Neural-network predictions (not calculations).

[ML-r²SCAN+rVV10] SrCeAsSb in R3m: hole mass (in the ab plane) = 1.6 m_e
[ML-r²SCAN+rVV10] Cs₂SiCl₅F in I4mm: hole mass (in the ab plane) = 1.6 m_e
[ML-r2SCAN] La6TiGe2S14 in P3: hole mass (in the ab plane) = 17 m_e
[ML-r2SCAN] Ca₄GeSi in R3̄m: hole mass (in the ab plane) = 2.4 m_e
[ML-r²SCAN+U] TiNbV₂O₉F in P4/n: hole mass (in the ab plane) = 2.7 m_e
[ML-r²SCAN+rVV10] Ca3V2Bi2Pd3S14 in P-421c: hole mass (in the ab plane) = 4 m_e
[ML-r²SCAN+U] AlSnSbO6 in P42nm: hole mass (in the ab plane) = 1.4 m_e
[ML-r2SCAN] AgSeOF₃ in P4₂/n: hole mass (in the ab plane) = 7 m_e
[ML-r²SCAN+rVV10] InGa₄P₅ in R3m: hole mass (in the ab plane) = 0.4 m_e
[ML-r²SCAN+rVV10] Sr₃S₂Se in P3̄m1: hole mass (in the ab plane) = 0.8 m_e
[ML-r²SCAN+U] Al₂W₃O₁₂ in R3̄: hole mass (in the ab plane) = 9 m_e
[ML-r²SCAN+rVV10] Li₂PbHgCl₆ in R3: hole mass (in the ab plane) = 3.0 m_e